Within ML-DFT (r2SCAN), Co58 Ni4 Ta3 Zn7 in P1, No. 1 is found to have a Drude plasma energy ħΩ_p of 3.00 eV.

Within ML-r2SCAN+rVV10 with HSE06 band edges, Pm-3m Ni3Si(111) on P21/c Ba3As14(001) (remark: this method failed a lab check) is found to have an n-SBH of 0.77 eV.

Within ML-hybrid DFT (HSE06), SrZnB2O5 in C2 is found to have a predicted electronic band gap of 5.60 eV.

Within ML-r2SCAN+rVV10, a (100)-oriented C<sub>12</sub>H<sub>9</sub>Br<sub>2</sub>IN<sub>2</sub>Zn surface in P-1, No. 2 is found to have a valence band maximum below the vacuum level of 6.00 eV.

amorphous B<sub>2</sub>O<sub>3</sub>/SiO<sub>2</sub>-doped HfO<sub>2</sub> (8.7 mol% B<sub>2</sub>O<sub>3</sub> and 8.7 mol% SiO<sub>2</sub>) was studied in ML-r2SCAN+rVV10 (remark: a learned potential made the glass), where its tensile modulus equals 129 GPa.

Within ML-DFT (r2SCAN), Cu2 Mn1 S3 Sn1 Te1 in Cm, No. 8 (at 300 K) is found to have a lattice thermal conductivity κ<sub>l</sub> in the absence of isotopic disorder of 4.6 W/m-K.

a (10-11)-oriented ordered Ga<sub>0.625</sub>In<sub>0.375</sub> surface in P6<sub>3</sub>/mcm, No. 193 was studied in ML-DFT (r2SCAN), where its electron work function equals 4.09 eV.

Within ML-r2SCAN+rVV10, a (101)-oriented Bi3 Lu3 Os1 Pt3 Sc2 Zn1 surface in C2, No. 5 is found to have an electron work function of 3.91 eV.

Within ML-r2SCAN+rVV10 with HSE06 band edges, NiAl(110)/monolayer BiOI (remark: this method failed a lab check) is found to have an n-SBH of -0.17 eV.

A neutral Al vacancy in ZnAl in Pm-3m (Al-rich) was studied in ML-DFT (r2SCAN), where its formation enthalpy equals -0.06 eV.

Within ML-r2SCAN+rVV10, the K(110)/ThO<sub>2</sub>(111) interface (remark: this method failed a lab check) is found to have an interfacial work of separation of 0.27 J m⁻².

Within ML-r2SCAN+U+rVV10, Br3 In1 Y1 in C2/c, No. 15 is found to have a K<sub>0</sub> of 16.7 GPa.